Neither calculated nor measured, every value below is a machine-learned model's estimate of what the named method would find. Some random noise has been added.

With estimated r2SCAN, the relaxed work of adhesion for the Sb(0001)/Sr-ended SrMoO3(001) (cubic perovskite structure) interface after the addition of B at 1.71 monolayer coverage (remark: not checked against measurements) is 0.5 J/m².
When the first-neighbour pair formed by a single O atom replacing P and Y at a site normally held by In in InP is treated with estimated HSE06, the defect-pair binding energy (all species neutral, positive for attraction) is 1.0 eV.
This section concerns the dopant-decorated vacancy Zn2As2V in germanium, whose total association energy (energy released when the vacancy and all dopants come together, all species neutral) in estimated HSE06 is 5.1 eV.
The estimated r2SCAN value of the bulk-to-interface transfer energy (dopant energy at the best interface site minus that in the semiconductor) for the Hf2Pd/Si(001) heterointerface hosting Zn on the Si sublattice (remark: an idealized interface) is -1.7 eV.
Q: What is the estimated HSE06 binding energy (energy released when two neutral defects form a neutral pair) for a single H interstitial in the first coordination shell of an interstitial B atom in SnO? A: about 1.4 eV.
With the estimated r2SCAN+rVV10 functional, the relaxed work of adhesion for the Cu(001)-on-V-ended 211 MAX-type V2AlC(0001) interface carrying B at an areal density of 9.9 nm^-2 (remark: this method has passed no lab check, and failed one on pairs that react) works out to about 4.1 J/m2.
With estimated HSE06, the defect-defect binding energy for the Nb interstitial as a nearest neighbour of Ga substituting for Si in SiGe (F-43m) (remark: all defects neutral) is about 1.6 eV.
Checked the estimated r2SCAN interface segregation energy for a single Sc interstitial at the interface of Ag on SiGe(001) (remark: an idealized interface) and got -2.2 eV.
